| compound | space group | theory | calculated density [g/cc] |
|---|---|---|---|
| Sc$_{3}$Mn$_{4}$Zn | No. 123 | ML-LDA | 5.93 |